Calculated results with some random noise added

approximate HSE06 predicts that the H interstitial with a single O atom replacing N as its nearest neighbour in β-Si3N4 (remark: the host may rearrange around O_N–H_i(-4); some electrons of O_N–H_i(-4) may be the host's own; O_N–H_i(-4) may not be converged; the host may rearrange around O_N(-3); some electrons of O_N(-3) may be the host's own) has a binding energy with the Fermi level at the conduction band's bottom of -0.68 eV.

approximate HSE06 gives the B interstitial with charge -1 in Hf0.5Zr0.5O2 in hafnia's polar orthorhombic form, with Hf and Zr in alternate (001) planes an energy barrier for diffusion (excluding formation) (along [0 0 1]) of 1.47 eV.

approximate HSE06 gives the Be_Ga-In_Ga complex in zinc-blende GaAs a binding energy (positive if they attract) (Be_Ga(-1) + In_Ga(0) → Be_Ga–In_Ga(-1)) of 0.17 eV.

approximate HSE06 gives Ti replacing a Zr atom in monoclinic ZrO2 (space group P21/c) a -1/-2 level relative to the VBM of 4.92 eV.

approximate HSE06 predicts that the Ge_Ga substitutional defect immediately neighbouring a single H interstitial in β-Ga2O3 has a fixed-charge binding energy for Ge_Ga(+1) + H_i(+1) + 2 e⁻ → Ge_Ga–H_i(0) of 0.61 eV.

approximate HSE06 predicts that a nearest-neighbor pair of a W atom occupying an In site and N in place of one O atom in bixbyite In2O3 has a binding energy for all-neutral constituents of 2.33 eV.

approximate HSE06 gives the Ti_Al-Zn_Al complex in α-Al2O3 a binding energy (positive if they attract) (Ti_Al(+1) + Zn_Al(0) → Ti_Al–Zn_Al(+1)) of 0.33 eV.

approximate HSE06 gives S on C's site next to interstitial C in 4H-SiC (remark: S_C–C_i(+3) is lower with its parts further apart; the host may rearrange around S_C–C_i(+3); S_C–C_i(+2) is lower with its parts further apart) a +3/+2 thermodynamic level (from VBM) of 0.1 eV.

approximate HSE06 predicts that Sb on Ge's site next to interstitial H in diamond-cubic Ge (space group Fd-3m) has a binding energy (positive if they attract) (between neutral defects) of 1.85 eV.

approximate HSE06 predicts that the F_i defect next to F at an interstitial site in silicon has a binding energy (positive if they attract) (between neutral defects) of 2.33 eV.

approximate HSE06 predicts that C at an O site next to an extra, interstitial Na atom in quartz (SiO2) (space group P3221) (remark: C_O–Na_i(+3) may not be converged; C_O–Na_i(+2) may not be converged; the host may rearrange around C_O–Na_i(+3)) has a +3/+2 level relative to the VBM of 0.82 eV.

approximate HSE06 predicts that a nearest-neighbor pair of substitutional La on the Hf sublattice and a F_O substitution in polar orthorhombic HfO2 (remark: the host may rearrange around F_O–La_Hf(+2); the host may rearrange around La_Hf(+1)) has an energy released by the reaction F_O(+1) + La_Hf(+1) → F_O–La_Hf(+2) of 0.42 eV.